Machine-learning estimates for real and hypothetical materials (not simulated directly).

Re3Zr on amorphous SiO2; ML-r²SCAN (remark: a learned potential made the glass); rigid work of separation 2.23 J/m²
tetragonal GeMg2P4Sn in #84, Sb substituting for Ge; ML-HSE06 (remark: further charges may be stable); (0/-1) charge transition level above the VBM 1.67 eV
rhombohedral calcium tantalum arsenide CaTaAs2 in #166; ML-r²SCAN; shear elastic modulus 57 GPa
Zr3Ge2 on 3C-SiC(001); ML-r²SCAN; specific interface energy γ_i 1.82 J/m²
monoclinic lithium aluminum germanide LiAlGe5 in #5, (310) slab; ML-r²SCAN+rVV10; surface energy γ 1.09 J/m²
single-layer BiOBr supported on RuAl(110); ML-r²SCAN+rVV10 with HSE06 band edges (remark: this method failed a lab check); Schottky barrier to the conduction band -0.44 eV
triclinic C15H18O2 in #2, In substituting for H; ML-HSE06 (remark: further charges may be stable); (+1/0) charge transition level above the VBM 1.48 eV
Ti2Pd3 in contact with Ge(001); ML-r²SCAN with HSE06 band edges (remark: this method failed a lab check); Schottky barrier to the conduction band 0.54 eV
hexagonal V2AlC(10-10) deposited on orthorhombic Mg2SiO4(010); ML-r²SCAN+rVV10 (remark: this method failed a lab check); ideal work of separation (W_sep) 1.13 J/m²
amorphous Sb68Y32 oxide; an ML model of a learned potential; mass per unit volume 4.70 g/cm³
monoclinic cesium strontium niobium oxide Cs2SrNb2O7 in #12; ML-r²SCAN; effective mass of electrons 0.60 mₑ
triclinic Mg2P4Se7SnTe3 in #2; ML-HSE06; estimated electronic band gap 1.42 eV
amorphous Fe75Al17W8 oxide; ML-r²SCAN+rVV10 (remark: a learned potential made the glass); energy of formation from the elements -2.27 eV/atom
W3Tc electrode on amorphous HfO2; ML-r²SCAN (remark: a learned potential made the glass); rigid work of separation 2.86 J/m²
monoclinic lanthanum bismuth selenide LaBiSe3 in #11, at 300 K; ML-r²SCAN+rVV10; monoisotopic lattice thermal conductivity 1.28 W/m-K
Sc2Pb3Mn2 in R3m; ML-r²SCAN; shear elastic modulus 28.0 GPa